These calculated values have been blurred a little, so none is exact

BAs [F-43m], La interstitial in charge state +3, zinc-blende by approximate r2SCAN (remark: r2SCAN's barrier changed by -0.31 eV from the smaller supercell to the larger, so it may not be converged in the cell's size; The final single points moved r2SCAN's barrier by +0.19 eV, so it depends on the k-points, or on which electronic state a run finds) -> migration energy (in all three dimensions) 2.16 eV
3C-SiC, interstitial Be atoms in charge state +2 by approximate r2SCAN -> hopping barrier for long-range diffusion (in all three dimensions) 2.7 eV
BeO [P63mc], germanium migration by the interstitial mechanism, wurtzite, charge 0 by approximate HSE06 -> diffusion barrier (within the (0 0 1) plane) 1.67 eV
YF3 [Pnma], Mg interstitial with charge +2, orthorhombic by approximate r2SCAN -> activation energy for migration (along [0 1 0]) 1.61 eV
YOF [R-3m], In atom at an interstitial site with charge +1, rhombohedral by approximate r2SCAN -> long-range migration barrier (within the (0 0 1) plane) 1.67 eV
ZnSe [F-43m], He migration by the interstitial mechanism, zinc-blende, charge 0 by approximate r2SCAN -> migration barrier (in all three dimensions) 0.67 eV